# Predictions of a model fitted to DFT for real and hypothetical materials

| crystal | theory | remark | Young's modulus E [GPa] |
|---|---|---|---|
| amorphous Al53Ga47 oxide | ML-r²SCAN+rVV10 | a learned potential made the glass | 137 |
| amorphous Ca56Ti30Cu14 | ML-r²SCAN | a learned potential made the glass; the modulus is about 15% above a fully relaxed glass's | 25.2 |
| a-Ge–Sb–Se (45 at.% Ge, 24 at.% Sb and 31 at.% Se) | ML-r²SCAN+rVV10 | a learned potential made the glass | 38.1 |
| amorphous yttrium tantalum oxide (Ta/(Y+Ta) = 0.21) | ML-r²SCAN+rVV10 | a learned potential made the glass | 113 |
| a-BSiMgOx (B:Si:Mg = 50:46:4) | ML-r²SCAN+rVV10 | a learned potential made the glass | 40.2 |
| amorphous C68B32 at 2.482 g/cm³ | ML-r²SCAN+rVV10 | a learned potential made the glass | 338 |
| amorphous germanium zirconium oxide (Ge0.81Zr0.19O2) | ML-r²SCAN+rVV10 | a learned potential made the glass | 56 |
| amorphous Ge23Ga30Se38Te9 | ML-r²SCAN+rVV10 | a learned potential made the glass | 42.8 |
| a-Ge–As–Sb–Se (27 at.% Ge, 27 at.% As, 12 at.% Sb and 34 at.% Se) | ML-r²SCAN+rVV10 | a learned potential made the glass | 29.1 |
| a-AlHfLaNbOx (Al:Hf:La:Nb = 48:30:15:7) | ML-r²SCAN+rVV10 | a learned potential made the glass | 127 |
| amorphous N77H23 at 2.653 g/cm³ | ML-r²SCAN+rVV10 | a learned potential made the glass | 304 |
| a-Nb–H (48 at.% Nb and 52 at.% H, 2.090 g/cc) | ML-r²SCAN+rVV10 | a learned potential made the glass | 153 |
| a-MgAlScOx (Mg:Al:Sc = 65:25:10) | ML-r²SCAN+rVV10 | a learned potential made the glass | 129 |
| amorphous Hf58Al42 oxynitride with 36% N | ML-r²SCAN+rVV10 | a learned potential made the glass | 167 |
| a-Ge–Sb–Se–S (18 at.% Ge, 39 at.% Sb, 12 at.% Se and 31 at.% S) | ML-r²SCAN+rVV10 | a learned potential made the glass | 25.6 |
| amorphous Al–Si alloy (91 at.% Al and 9 at.% Si) | ML-r²SCAN | a learned potential made the glass; the modulus is about 15% above a fully relaxed glass's | 84 |
| amorphous Ta70Se21Nb9 oxide | ML-r²SCAN+rVV10 | a learned potential made the glass | 78 |
| a-Si–P–Te–S (28 at.% Si, 10 at.% P, 47 at.% Te and 15 at.% S) | ML-r²SCAN+rVV10 | a learned potential made the glass | 17.1 |
| a-C:H (56 at.% H, 2.279 g/cc) | ML-r²SCAN+rVV10 | a learned potential made the glass | 294 |
| amorphous tin tantalum oxide (Ta/(Sn+Ta) = 0.15) | ML-r²SCAN+rVV10 | a learned potential made the glass | 122 |
| amorphous hafnium barium tantalum oxide (Ba/(Hf+Ba+Ta) = 0.1, Ta/(Hf+Ba+Ta) = 0.01) | ML-r²SCAN+rVV10 | a learned potential made the glass | 129 |
| a-Hf–Sb–Se–S (13 at.% Hf, 53 at.% Sb, 12 at.% Se and 22 at.% S) | ML-r²SCAN+rVV10 | a learned potential made the glass | 33.4 |
| a-Ge–Sb–Se–S (27 at.% Ge, 23 at.% Sb, 16 at.% Se and 34 at.% S) | ML-r²SCAN+rVV10 | a learned potential made the glass | 25.5 |
| amorphous Ge35Se32S33 | ML-r²SCAN+rVV10 | a learned potential made the glass | 17.8 |